About these data: all values are estimated by a machine-learned model of the named method and are neither calculated nor measured. Some random noise has been added.

Property: pairing energy (isolated neutral defects minus neutral pair, positive if bound); system: Cd occupying one Zn site and an interstitial Ni atom side by side in ZnTe; ML-predicted HSE06 value: 0.7 eV.
ML-predicted HSE06 pair binding strength (energy by which the neutral pair lies below its separate neutral constituents) for Ta occupying one Al site in the first coordination shell of an extra N atom between lattice sites in α-Al2O3: about 6.4 eV.
The ML-predicted HSE06 number for the pair dissociation energy (energy needed to split the neutral pair into isolated neutral defects) of a single As vacancy as a nearest neighbour of the Nb-on-Al substitution in zinc-blende AlAs is 1.3 eV.
Within the ML-predicted HSE06 approximation, the binding energy (cost of moving the two defects far apart, all species neutral) for wurtzite BeO with P at a site normally held by O sitting right next to Bi occupying one O site takes the value about 3.0 eV.
